Note: every value here is a machine-learned estimate of the named method's result; none was calculated or measured. Some random noise has been added.

The surrogate HSE06 result for the defect-pair binding energy (all species neutral, positive for attraction) of a single H atom replacing O in the first coordination shell of W on the Y sublattice in Y2O3 (Ia-3) is -0.22 eV.
Based on surrogate HSE06, the complex binding energy (sum of the two neutral formation energies minus that of the neutral pair) for the Te-on-N substitution directly beside the Sb_N substitutional defect in AlN is estimated at about 0.5 eV.
Note on the nearest-neighbour pair of Zn at an interstitial site and the Cl interstitial in Ga2O3: binding energy (neutral pair relative to its separate neutral parts, positive if bound) with surrogate HSE06 is 2.1 eV.
Entry for a pair of adjacent defects in SnO2 (P42/mnm) comprising a single Ba atom replacing Sn and interstitial Pt: surrogate HSE06 neutral-pair binding energy = 5.0 eV.
In surrogate HSE06, the binding energy (drop in energy from two distant neutral defects to one neutral pair) associated with a pair of adjacent defects in wurtzite ZnO comprising one Au atom in an interstitial position and the Ag-on-Zn substitution is 2.0 eV.
Turning to the nearest-neighbour configuration of Pd at an interstitial site and an extra Ti atom between lattice sites in ZrSiO4, the surrogate HSE06 defect binding energy (pair and separate parts all uncharged, positive means bound) amounts to 1.6 eV.
In this work, the pair stabilization energy (energy saved by combining two neutral defects into a neutral complex) for a defect pair in β-Ga2O3 with a single S atom replacing O next to the S_i defect at the surrogate HSE06 level is -0.4 eV.
The predicted defect-defect binding energy for Co on the Ga sublattice with a single Ga vacancy as its nearest neighbour in wurtzite GaN (remark: all defects neutral), using surrogate HSE06, is 1.3 eV.
Applied to the 1NN complex of the Fe interstitial with a single Na atom replacing N in Si2N2O, surrogate HSE06 gives the neutral complex binding energy as 5.1 eV.
For reference, the surrogate HSE06 pairing energy (isolated neutral defects minus neutral pair, positive if bound) for the Mo vacancy and C substituting for Mo in adjacent positions in the monolayer MoSe2 lattice is 1.6 eV.
What does surrogate HSE06 give for the defect-defect binding energy of the O vacancy and Ba at a site normally held by Ce in adjacent positions in the fluorite CeO2 lattice (remark: all defects neutral)? 2.8 eV.
Note that the surrogate HSE06 pairwise binding energy for θ-Al2O3 containing substitutional Te on the O site and the Re_Al substitutional defect as nearest neighbours (remark: all defects neutral) is 1.67 eV.
At the surrogate HSE06 level, the binding energy for the As_P substitutional defect in the first coordination shell of Cr substituting for Ga in GaP (F-43m) (remark: all defects neutral) is 0.7 eV.
With exchange and correlation described by surrogate HSE06, the complex binding energy (sum of the two neutral formation energies minus that of the neutral pair) for substitutional H on the O site and an extra Al atom between lattice sites in adjacent positions in the zircon, ZrSiO4 lattice is 0.4 eV.
As for a pair of adjacent defects in orthorhombic Si2N2O comprising the As-on-O substitution and the Te-on-O substitution, the neutral binding energy (referenced to the two isolated neutral defects, positive if pairing is favoured) with surrogate HSE06 comes out at about -0.43 eV.
Based on surrogate HSE06, the binding energy for a vacancy left by a missing Ge atom directly beside Br occupying one O site in rutile GeO2 (remark: all defects neutral) is estimated at 7.5 eV.
For the defect-pair binding energy for the nearest-neighbour pair of the Nb_i defect and the Co interstitial in GeO2 (P42/mnm) (remark: all defects neutral), the surrogate HSE06 value is 0.2 eV.
For the Ru_i defect with the H interstitial as its nearest neighbour in zinc-blende GaP, the neutral binding energy (referenced to the two isolated neutral defects, positive if pairing is favoured) expected from surrogate HSE06 is 1.7 eV.
